Formula; Symmetry; Method; Phonon contribution to the Helmholtz free energy (T = 200 K) [meV/atom]
WIrP; #62; ML-r2SCAN; 21.6
Na₄Fe₃Ge₃O₁₂Cl; #2; ML-r2SCAN; 50.4
vanadium-gallium (V₃Ga); #223; ML-r2SCAN; 21.0
Sr₆BaGa₂O₁₂; #12; ML-r2SCAN; 33.5
RbSrAt₃; #62; ML-r2SCAN+rVV10; -46.0
Ba₄Ru₃NbV₁₂; #166; ML-r2SCAN; 6.3
Ti₂BeN; #63; ML-r2SCAN; 69.2
Na₂AlCrCl₆; #1; ML-r2SCAN+U+rVV10; 8.9
SrLa₂O₄; #62; ML-r2SCAN; 25.3
Nb₇Ru₆N₈; #175; ML-r2SCAN; 48.6
W₂VSn; #225; ML-r2SCAN; 10.2
Pb₃Hf₂ZrN₆; #12; ML-r2SCAN; 32.0
VSi₂B₆Ru; #221; ML-r2SCAN; 85.4
Li₃Tb₉SiGe₂S₂₁; #173; ML-r2SCAN; 21.4
Fe₂Al₃O₈; #12; ML-r2SCAN; 74.8
CuBAlO4; P4122; ML-r2SCAN; 92.0
Si5SnN4; I4/m; ML-r2SCAN; 78.2
sodium lanthanum oxide (NaLaO₂); #141; ML-r2SCAN; 26.4
Rb₂ReH₉; #38; ML-r2SCAN; 151.9
BaHf₄(PO₄)₆; #148; ML-r2SCAN; 78.9
CrHf₃Te₈; #166; ML-r2SCAN+rVV10; -15.5
Mg₁₄ZnMnO₁₆; #47; ML-r2SCAN+U; 65.7
MgVSi₂O₆; #15; ML-r2SCAN+U; 84.2
AgGa₅Se₄S₄; #111; ML-r2SCAN; 10.1
RaAgBiSeS₂; #63; ML-r2SCAN; -17.6
Ca6Mg9VAu8; Immm; ML-r2SCAN; -3.7
K₃PaSi₂O₈; #164; ML-r2SCAN; 53.5
BiNbS₄; #164; ML-r2SCAN; 13.1
Sr₂O(CN₂); #72; ML-r2SCAN; 63.6
La₃AgZrTe₇; #173; ML-r2SCAN+rVV10; -20.3
cadmium indium telluride (CdIn₂Te₄); #82; ML-r2SCAN+rVV10; -21.7
NiCuF6; R-3; ML-r2SCAN+U; 46.5